Estimated by a model fitted to DFT

* ZnO in P63mc, Cr on interstitial sites with charge +1, wurtzite: surrogate r2SCAN diffusion barrier 0.67 eV
* CdTe, interstitial Pt atom carrying total charge +1, zinc-blende: estimated HSE06 diffusion barrier 0.49 eV
* ZnS in F-43m, lanthanum migration by the interstitial mechanism, zinc-blende, charge +3: estimated r2SCAN migration barrier 1.33 eV
* TiN in Fm-3m, vacancy-assisted P on N sites (with V_N), rock-salt: surrogate r2SCAN energy barrier for diffusion (excluding formation) 3.87 eV
* rutile TiO2, Ni substituting Ti and migrating via a Ti vacancy in the +2 charge state: ML-estimated r2SCAN kinetic barrier to long-range diffusion 2.07 eV
* In2O3 in Ia-3, Li hopping via vacancies, bixbyite, on In's site, paired with a vacancy of In, charge -5: estimated r2SCAN migration barrier 1.63 eV
* Ge in Fd-3m, mobile interstitial P in charge state -1, diamond-cubic: estimated r2SCAN energy barrier for diffusion (excluding formation) 0.64 eV
* SiGe in F-43m, Lu_i^+3, ordered zinc-blende: surrogate r2SCAN migration barrier 1.75 eV